Surrogate-model predictions

{"formula": "P4/nmm TaMoN(001)/Fd-3m LaMg₂(110) interface", "xc": "ML-predicted r2SCAN+rVV10", "separation work [J/m^2]": 1.8}
{"formula": "TiAl(101) on top of β-YF3-structured YF₃(001)", "xc": "ML-predicted r2SCAN+rVV10", "remark": "this method failed a lab check: a work of adhesion's change between two substrates", "ideal work of separation (W_sep) [J/m^2]": 0.74}
{"formula": "Pnma ZrGe(001) on Im-3m Ra(110)", "xc": "ML-predicted r2SCAN+rVV10", "separation work [J/m^2]": 1.32}
{"formula": "P4/nmm NdOCl(001)/Cmcm Sr₃Sn₂O₇(100) interface", "xc": "ML-predicted r2SCAN+rVV10", "separation work [J/m^2]": 0.6}